Estimated by a model fitted to DFT

rhombohedral PdCoO₂(011̄5)/orthorhombic BaZnF₄(010) stack | ML-r2SCAN+rVV10 (remark: this method failed a lab check: work of separation) | ideal work of separation 0.65 J/m2
α-Co₂Si(100)/tetragonal Ba₂OTe(001) stack | ML-r2SCAN+rVV10 (remark: this method failed a lab check: work of separation) | ideal work of separation 1.53 J/m2
cubic YMg(100)/CsCl-type ErMg(110) stack | ML-r2SCAN+rVV10 | ideal work of separation 1.99 J/m2
hexagonal PdTe(101̄1)/orthorhombic Cs₂Se₃(110) stack | ML-r2SCAN+rVV10 (remark: this method failed a lab check: work of separation) | ideal work of separation 0.55 J/m2